Surrogate-model predictions

Crystal	Method	Remark	Work of separation [J/m²]
R-3c InF3(01-12) on R-3c NaNO3(10-11)	surrogate r²SCAN+rVV10	-	0.74
P-3m1 Ag<sub>2</sub>F(10-10)/C2/m BiSe<sub>2</sub>(100)	surrogate r²SCAN+rVV10	this method failed a lab check: work of separation	0.98
Fm-3m Rh<sub>2</sub>P(111)/Pm-3m PdCu<sub>3</sub>(111)	surrogate r²SCAN+rVV10	-	2.69
Pm-3m NdZn(110)/P2<sub>1</sub>/c Pt<sub>5</sub>Se<sub>4</sub>(001)	surrogate r²SCAN+rVV10	-	2.46
I-42d ZnSnAs<sub>2</sub>(100)/P4/nmm CaHI(001)	surrogate r²SCAN+rVV10	-	0.22
P4/mbm Nb<sub>3</sub>B<sub>2</sub>(111)/P6/mmm LaCu<sub>2</sub>(10-11)	surrogate r²SCAN+rVV10	-	3.09
Pm-3m LaMg(110)/Cmcm HfSi<sub>2</sub>(021)	surrogate r²SCAN+rVV10	-	2.44
Fm-3m Yb(110)/Pnma IrSi(011)	surrogate r²SCAN+rVV10	-	2.89
P6/mmm NbB2(10-11) on P63/mmc AgCoO2(10-10)	surrogate r²SCAN+rVV10	this method failed a lab check: work of separation	1.43
C2/m NbAs<sub>2</sub>(001)/Pm-3m TlBr(110)	surrogate r²SCAN+rVV10	this method failed a lab check: work of separation	1.07
R-3c Ni<sub>3</sub>C(01-12)/P4<sub>2</sub>/mnm Ti<sub>2</sub>N(111)	surrogate r²SCAN+rVV10	-	4.24
P4/mmm TaRu(111)/I4/m Ba<sub>2</sub>CaWO<sub>6</sub>(110)	surrogate r²SCAN+rVV10	this method failed a lab check: work of separation	2.59